Ce₄Y₈Te₉S₂ (space group Imm2, no. 44) / ML-r²SCAN+rVV10 / unscreened plasma frequency 2.33 eV
Ti₄V₂C₃Zn₃ (space group C2/c, no. 15) / ML-r²SCAN / unscreened plasma frequency 2.33 eV
La₂Pd₅GaO₂ (space group I4/mmm, no. 139) / ML-r²SCAN / unscreened plasma frequency 2.97 eV
Ba2ScIr (space group R3m) / ML-r²SCAN+rVV10 / unscreened plasma frequency 2.08 eV
Ba₄Zn₃Ga (space group Pmm2, no. 25) / ML-r²SCAN / unscreened plasma frequency 2.35 eV
Pd₇Pt₅ (space group Cm, no. 8) / ML-r²SCAN / unscreened plasma frequency 5.49 eV
Y₆As₂Ga₃S (space group C2/m, no. 12) / ML-r²SCAN / unscreened plasma frequency 2.51 eV
Au₄AsO₂ (space group Cccm, no. 66) / ML-r²SCAN / unscreened plasma frequency 3.17 eV
La2NiCrC3 (space group Immm) / ML-r²SCAN / unscreened plasma frequency 2.41 eV
Ba₃Ag₂Sn₄ (space group C2/m, no. 12) / ML-r²SCAN / unscreened plasma frequency 2.46 eV
LaPtIn (space group P-62m) / ML-r²SCAN / unscreened plasma frequency 3.29 eV
Y₈Mg₃ZnC₄ (space group R3m, no. 160) / ML-r²SCAN / unscreened plasma frequency 2.04 eV